| Compound | Space group | Theory | Inverse volume compressibility [GPa] |
|---|---|---|---|
| Y5ScAl4 intermetallic | P4/mmm | ML-r2SCAN | 61 |
| VN (vanadium nitride) | I41md | ML-r2SCAN | 310 |
| NH6NbAs2O6 | Cmc21 | ML-r²SCAN+U+rVV10 | 30 |
| La2WSe4 (lanthanum tungsten selenide) | Cmce | ML-r2SCAN | 69 |
| Bi15Sc16RhO48 | R3 | ML-r2SCAN | 102 |
| La3GeTe2 | C2/c | ML-r²SCAN+rVV10 | 58 |
| Ba12Si3Bi2As | P1 | ML-r2SCAN | 20 |
| La6RuGa2 intermetallic | P-62m | ML-r2SCAN | 42 |
| Ba3SiO | Imma | ML-r²SCAN+rVV10 | 44 |
| ScMg4TiSi4 (scandium magnesium titanium silicide) | Imma | ML-r2SCAN | 79 |
| CaAc2Y2CuSe8 | P21/m | ML-r2SCAN | 55 |
| NbNi4V | P6322 | ML-r2SCAN | 226 |